1. TiV₂O₇ (Cc), at 300 K: ML-r2SCAN+U lattice thermal conductivity κ_l in the absence of isotopic disorder 2.02 W m⁻¹ K⁻¹
2. YInSeO₂ (P2₁/c): ML-r2SCAN+rVV10 isotropic average of the lattice thermal conductivity tensor at room temperature without isotopic disorder (phonon Boltzmann equation, r2SCAN meta-GGA) 4.1 W m⁻¹ K⁻¹
3. SrSnSe₂ (P4/nmm): ML-r2SCAN isotropic average of the lattice thermal conductivity tensor at room temperature without isotopic disorder (phonon Boltzmann equation, r2SCAN meta-GGA) 1.97 W m⁻¹ K⁻¹
4. LiCdAlF₆ (Cc), at 300 K: ML-r2SCAN lattice thermal conductivity κ_l in the absence of isotopic disorder 2.33 W m⁻¹ K⁻¹
5. CoZnTeS (R3m): ML-r2SCAN+rVV10 isotropic average of the lattice thermal conductivity tensor at room temperature without isotopic disorder (phonon Boltzmann equation, r2SCAN meta-GGA) 14.5 W m⁻¹ K⁻¹
6. Y2BiP3O12 (Pmm2), at 300 K: ML-r2SCAN lattice thermal conductivity κ_l in the absence of isotopic disorder 2.24 W m⁻¹ K⁻¹
7. Ba₂ScInO₅ (Imma), at 300 K: ML-r2SCAN lattice thermal conductivity κ_l in the absence of isotopic disorder 2.36 W m⁻¹ K⁻¹
8. SmCuTeS (Pbca): ML-r2SCAN isotropic average of the lattice thermal conductivity tensor at room temperature without isotopic disorder (phonon Boltzmann equation, r2SCAN meta-GGA) 1.53 W m⁻¹ K⁻¹
9. Na2InAlTe4 (P42/mcm): ML-r2SCAN+rVV10 isotropic average of the lattice thermal conductivity tensor at room temperature without isotopic disorder (phonon Boltzmann equation, r2SCAN meta-GGA) 0.85 W m⁻¹ K⁻¹
10. ZrV₂O₆ (I4/mmm), at 300 K: ML-r2SCAN lattice thermal conductivity κ_l in the absence of isotopic disorder 5.5 W m⁻¹ K⁻¹
11. GaRhWO₆ (P4₂nm), temperature: 300: ML-r2SCAN isotropic average of the lattice thermal conductivity tensor at room temperature without isotopic disorder (phonon Boltzmann equation, r2SCAN meta-GGA) 14.2 W m⁻¹ K⁻¹
12. Mg₃V₂O₈ (P4/mmm): ML-r2SCAN isotropic average of the lattice thermal conductivity tensor at room temperature without isotopic disorder (phonon Boltzmann equation, r2SCAN meta-GGA) 9.5 W m⁻¹ K⁻¹
13. Li₂BeTiO₄ (C222₁), at 300 K: ML-r2SCAN lattice thermal conductivity κ_l in the absence of isotopic disorder 9.3 W m⁻¹ K⁻¹
14. Tl₂Ca₂Pb₂Mg₃Ge₄S₁₆ (I4̄2d), temperature: 300: ML-r2SCAN isotropic average of the lattice thermal conductivity tensor at room temperature without isotopic disorder (phonon Boltzmann equation, r2SCAN meta-GGA) 0.43 W m⁻¹ K⁻¹
15. SrGeAl2S6 (P1), at 300 K: ML-r2SCAN lattice thermal conductivity κ_l in the absence of isotopic disorder 0.85 W m⁻¹ K⁻¹
16. Ba₂Ca₂Zn₂Te₃O₃ (R3̄), at 300 K: ML-r2SCAN+rVV10 lattice thermal conductivity κ_l in the absence of isotopic disorder 2.37 W m⁻¹ K⁻¹
17. AgHf₂SiO₈ (Cmmm), at 300 K: ML-r2SCAN lattice thermal conductivity κ_l in the absence of isotopic disorder 11.3 W m⁻¹ K⁻¹
18. K₃Nb₃Si₂O₁₃ (P6̄2c), at 300 K: ML-r2SCAN lattice thermal conductivity κ_l in the absence of isotopic disorder 2.33 W m⁻¹ K⁻¹
19. Rb₂K₂TeO₅ (P4₂/mnm), at 300 K: ML-r2SCAN lattice thermal conductivity κ_l in the absence of isotopic disorder 0.94 W m⁻¹ K⁻¹
20. CsSbO(OH)₄ (P1̄): ML-r2SCAN isotropic average of the lattice thermal conductivity tensor at room temperature without isotopic disorder (phonon Boltzmann equation, r2SCAN meta-GGA) 1.35 W m⁻¹ K⁻¹
21. Mo₂SnO₅ (I4₁/amd), at 300 K: ML-r2SCAN+U lattice thermal conductivity κ_l in the absence of isotopic disorder 5.7 W m⁻¹ K⁻¹
22. TiPoO₄ (Pnc2), at 300 K: ML-r2SCAN lattice thermal conductivity κ_l in the absence of isotopic disorder 2.97 W m⁻¹ K⁻¹
23. Li₂CaGeTe₄ (I4̄): ML-r2SCAN+rVV10 isotropic average of the lattice thermal conductivity tensor at room temperature without isotopic disorder (phonon Boltzmann equation, r2SCAN meta-GGA) 0.88 W m⁻¹ K⁻¹
24. YAgSn₂Se₄ (P2/m), at 300 K: ML-r2SCAN+rVV10 lattice thermal conductivity κ_l in the absence of isotopic disorder 0.73 W m⁻¹ K⁻¹